Surrogate-model predictions

{"formula": "hexagonal LaCu2 (10-11) deposited on bcc Mo (110)", "xc": "ML-r2SCAN+rVV10", "work of separation [J/m²]": 3.11}
{"formula": "Fm-3m Pt(100) on Ima2 Sr2In2O5(100)", "xc": "ML-r2SCAN+rVV10", "remark": "this method failed a lab check: work of separation", "work of separation [J/m²]": 2.14}
{"formula": "trigonal Te (10-10) deposited on tetragonal BaZrN2 (001)", "xc": "ML-r2SCAN+rVV10", "work of separation [J/m²]": 0.6}
{"formula": "α-Ga (100) deposited on hexagonal Sr3GaN3 (0001)", "xc": "ML-r2SCAN+rVV10", "remark": "this method failed a lab check: work of separation", "work of separation [J/m²]": 1.58}
{"formula": "cubic SrS (100) deposited on chalcopyrite AgInTe2 (001)", "xc": "ML-r2SCAN+rVV10", "work of separation [J/m²]": 0.31}